a-Hf-Si-O-N (cation ratio Hf:Si = 71:29, N/(N+O) = 0.12) | ML-r2SCAN with HSE06's shift (remark: a learned potential made the glass; this method failed a lab check) | estimated Tauc gap 4.62 eV
Ta$_2$B (101) [I4/mcm]/Si$_3$N$_4$ (10-10) [P6$_3$/m] interface | ML-r2SCAN+rVV10 with HSE06 band edges (remark: this method failed a lab check) | electron barrier 3.16 eV
beta-wolfram, dilute limit of Te doping | ML-r²SCAN | heat of solution from its element 3.04 eV
Sn (100)/ReO$_3$ (110) | ML-r2SCAN+rVV10 (remark: this method failed a lab check) | work of separation 0.63 J/m²
NbNiAg (P4/nmm) | ML-r²SCAN | shear modulus 46.7 GPa
MnPt (001) [P4/mmm]/PbS (100) [Fm-3m] interface | ML-r2SCAN+rVV10 with HSE06 band edges (remark: this method failed a lab check) | electron barrier -0.13 eV
Im-3m Nb(110) on P-3m1 La2O2Se(0001) | ML-r2SCAN+rVV10 with HSE06 band edges (remark: this method failed a lab check) | electron barrier 0.71 eV
FeNi$_3$ (111) [Pm-3m]/AlAs (110) [F-43m] | ML-r2SCAN+rVV10 (remark: this method failed a lab check) | work of separation 2.22 J/m²